A fitted model's guesses for real and hypothetical materials (not first-principles results)

When bilayer TaNi2S2 is calculated with ML-r²SCAN+rVV10 (remark: this method failed a lab check), the reversible work of separation per unit interface area is 0.379 J/m^2.
When a Be<sub>Al</sub> center in rhombohedral Al<sub>4</sub>C<sub>3</sub> (aluminum carbide) in No. 166 (at the allowed chemical potentials that minimize its formation energy) is calculated with ML-r²SCAN with HSE06 band edges (remark: further charges may be stable), the formation energy with the Fermi level at midgap is 0.91 eV.
We ran ML-r2SCAN on the (10-11) surface of Li25Ti7N16 in R3 and found that its γ<sub>surf</sub> is 0.68 J/m^2.
We ran ML-r²SCAN+rVV10 with HSE06 band edges on 6H SiC(0001)B on ZnGeN<sub>2</sub>(100) [Pna2<sub>1</sub>] and found that its valence-band offset (film minus the substrate) is 0.61 eV.
When rhombohedral CdCr<sub>2</sub>HfS<sub>6</sub> (cadmium chromium hafnium sulfide) in No. 146 is calculated with ML-r2SCAN, the modulus of rigidity is 40.4 GPa.
When 1L Bi<sub>2</sub>Se<sub>3</sub> supported on Mg(0001) is calculated with ML-r²SCAN+rVV10, the unrelaxed work of separation W<sub>sep</sub> is 2.07 J/m^2.
When monoclinic LaTaO<sub>4</sub> (lanthanum tantalate) in No. 13 is calculated with ML-r2SCAN (remark: without LO-TO splitting), the highest-frequency Γ mode without LO–TO splitting is 803 cm⁻¹.
When monoclinic Na<sub>4</sub>Mn<sub>5</sub>O<sub>12</sub> (sodium manganese oxide) in No. 15 is calculated with ML-HSE06, the electronic contribution to the dielectric constant is 4.54.